Au₂CrPd₄ (P1) by ML-r²SCAN -> electronic density of states N(E_F) with SO coupling 0.82 per eV per atom
AlCo₆Ir (P4/mmm) by ML-r²SCAN -> electronic density of states N(E_F) with SO coupling 0.65 per eV per atom
AuBa₆NNi₂ (P2₁/c) by ML-r²SCAN -> electronic density of states N(E_F) with SO coupling 0.586 per eV per atom
In₃Th₅ (P6₃/mcm) by ML-r²SCAN -> electronic density of states N(E_F) with SO coupling 0.99 per eV per atom
MnRu₃ (Fm3̄m) by ML-r²SCAN -> electronic density of states N(E_F) with SO coupling 0.92 per eV per atom
Ba₃In₈Ir₈Sr (I4/mmm) by ML-r²SCAN -> electronic density of states N(E_F) with SO coupling 0.516 per eV per atom
TaInBPd6 (Fm-3m) by ML-r²SCAN -> electronic density of states N(E_F) with SO coupling 0.534 per eV per atom
Ag₁₂BaCu₁₂Sr (Cmmm) by ML-r²SCAN -> electronic density of states N(E_F) with SO coupling 0.313 per eV per atom